Estimated by a model fitted to DFT

1. I4/mmm La2BiO2(103) on Fm-3m ZrN(100): ML-r²SCAN+rVV10 work of separation 1.52 J/m²